Task: estimate the ML-r²SCAN+U result for monoclinic CrCsO7P2 (space group P21/c).
Answer: distance to the next conduction band of its spin 0.00 eV

Q: What does ML-r²SCAN+rVV10 give for aluminum (111)/SnO2-terminated barium stannate (001) (remark: this method failed a lab check)?
A: The work of adhesion (at most twice the metal's surface energy) is 1.91 J/m².

Task: estimate the ML-r²SCAN+U result for tetragonal Cl2CoO2Pb2 (space group I4/mmm).
Answer: vibrational free energy (600 K) -157 meV/atom

Q: What does ML-DFT (r2SCAN) give for trigonal Cd7Si16Sm16Zn (space group P312)?
A: The sunlight absorbed by an opaque piece is 49.6 %.